Rough figures, taken from calculations and perturbed at random.

Approximate DFT (r2SCAN) | Co_i diffusion in hexagonal boron nitride (net charge 0, unpaired electrons: 1) | migration energy for two-dimensional diffusion in the (0 0 1) plane | 0.09 eV
Approximate DFT (r2SCAN) predicts the 3D migration barrier for Ta-vacancy-assisted migration of Ta-site W in bcc tantalum metal to be 1.5 eV.
According to approximate DFT (r2SCAN), the 3D migration barrier for Sb_i diffusion in zinc-blende gallium(III) phosphide (singly positive) equals about 1.19 eV.
The entry for He_i diffusion in rock-salt magnesia (net charge 0) records the approximate hybrid DFT (HSE06) 3D migration barrier as 0.9 eV.
In approximate hybrid DFT (HSE06), the [1 0 0] migration barrier associated with Mn_i diffusion in ordered ferroelectric Hf0.5Zr0.5O2 (net charge 0, unpaired electrons: 1) (remark: If the spin changes on the way, to 3 unpaired electrons, the barrier in r2SCAN could be as low as 1.76 eV; If the spin changes on the way, to 3 unpaired electrons, the barrier in HSE06 could be as low as 1.50 eV) is 2.1 eV.
Using approximate DFT (r2SCAN), we find that the 3D migration barrier for Ti migration by the interstitial mechanism in ZnS (F-43m, zinc-blende, charge +1, unpaired electrons: 3) (remark: If the spin changes on the way, to 1 unpaired electrons, the barrier in r2SCAN could be as low as 1.22 eV; If the spin changes on the way, to 1 unpaired electrons, the barrier in HSE06 could be as low as 1.34 eV) is 1.84 eV.
Note that the approximate hybrid DFT (HSE06) 3D migration barrier for O-vacancy-assisted migration of O-site S in zircon-type ZrSiO4 (doubly positive) is about 2.0 eV.
Checked the approximate hybrid DFT (HSE06) [0 0 1] migration barrier for H_i diffusion in β-silicon nitride (singly positive) and got 1.22 eV.
For Mg-vacancy-assisted migration of Mg-site Cd in rock-salt magnesia (doubly negative), the 3D migration barrier expected from approximate hybrid DFT (HSE06) is about 2.2 eV.
For P-vacancy-assisted migration of P-site S in zinc-blende gallium(III) phosphide (doubly positive) (remark: The guest and the vacancy have formal charges of one sign, so they may repel, and be kept together only by the definition), the 3D migration barrier expected from approximate hybrid DFT (HSE06) is about 3.46 eV.
Turning to Pt migration by the interstitial mechanism in GaN (P63mc, wurtzite, charge 0), the approximate hybrid DFT (HSE06) migration energy for two-dimensional diffusion in the (0 0 1) plane amounts to 1.4 eV.
The 3D migration barrier for C migration by the vacancy mechanism in SrTiO3 (I4/mcm, tetragonal, on O's site, paired with a vacancy of O, charge 0), according to approximate DFT (r2SCAN), is 1.99 eV.
The approximate hybrid DFT (HSE06) 3D migration barrier for Pd migration by the interstitial mechanism in Ge (Fd-3m, diamond-cubic, charge 0) is 0.2 eV.
The approximate DFT (r2SCAN) prediction for the 3D migration barrier of Ru_i diffusion in zinc-blende ZnSe (net charge 0, unpaired electrons: 2) is 1.0 eV.
Method: approximate DFT (r2SCAN); property: 3D migration barrier; structure: Co migration by the interstitial mechanism in AlAs (F-43m, zinc-blende, charge +1, unpaired electrons: 2); value: about 0.6 eV.
Approximate hybrid DFT (HSE06) puts the 3D migration barrier for As-vacancy-assisted migration of As-site Te in zinc-blende aluminum arsenide (doubly positive) (remark: The guest and the vacancy have formal charges of one sign, so they may repel, and be kept together only by the definition) at 2.66 eV.
The 3D migration barrier that approximate hybrid DFT (HSE06) assigns to He_i diffusion in ordered zinc-blende Si0.5Ge0.5 (net charge 0) is 1.16 eV.
